Surrogate-model predictions

ML-predicted r²SCAN+rVV10 predicts that a Cu₂SnS₃ (010)/BeTe (110) stack has a separation work of 1.33 J m⁻².
ML-predicted r²SCAN+rVV10 predicts that a Ti₃AlC (111)/Hf₃Si₂ (111) stack has a separation work of 4.34 J m⁻².